Formula	Symmetry	Functional	Bulk modulus [GPa]
Ba2Sm3SbTe6	#156	ML-r2SCAN	39.1